Estimated by a model fitted to DFT

Pd$_{3}$Sn(100)/Sm$_{2}$O$_{2}$Se(01$\bar{1}$1) stack; estimated r²SCAN+rVV10 (remark: this method failed a lab check: work of separation); ideal work of separation (W$_{sep}$): 1.4 J m-2
TaO$_{2}$(110)/FeRh(110) stack; estimated r²SCAN+rVV10; ideal work of separation (W$_{sep}$): 1.9 J m-2
P21/m MoTe2(001) on Immm CsS(011); estimated r²SCAN+rVV10 (remark: this method failed a lab check: work of separation); ideal work of separation (W$_{sep}$): 0.3 J m-2
Ir$_{3}$Si(001)/IrO$_{2}$(110) stack; estimated r²SCAN+rVV10; ideal work of separation (W$_{sep}$): 2.7 J m-2